# Properties predicted by machine learning for real and hypothetical materials (not calculations)

| formula | theory | remark | interfacial work of separation [J m⁻²] |
|---|---|---|---|
| R-3m TlBiS2(0001) on R-3 CrCl3(0001) | ML-r²SCAN+rVV10 | this method failed a lab check | 0.2 |
| scandium monosulfide (100) [Fm-3m]/gadolinium tantalate (001) [P2/c] stack | ML-r²SCAN+rVV10 | this method failed a lab check | 1.1 |
| silver subfluoride (10-10) [P-3m1]/zinc sulfide (100) [Fm-3m] stack | ML-r²SCAN+rVV10 | this method failed a lab check | 1.2 |
| Bi3Se4(0001) [R-3m]/Ba3SnO(111) [Pm-3m] stack | ML-r²SCAN+rVV10 | this method failed a lab check | 1.7 |
| gallium phosphide (100) [F-43m]/barium orthostannate (001) [I4/mmm] stack | ML-r²SCAN+rVV10 | this method failed a lab check | 1.0 |
| P6/mmm YGa2(10-11) on Fm-3m TiC(100) | ML-r²SCAN+rVV10 | this method failed a lab check | 2.0 |
| hafnium(0001) [P63/mmc]/barium zinc fluoride (010) [Cmc21] stack | ML-r²SCAN+rVV10 | this method failed a lab check | 1.1 |
| SrMg2Sb2(0001) [P-3m1]/CaO2H2(0001) [P-3m1] stack | ML-r²SCAN+rVV10 | this method failed a lab check | 0.6 |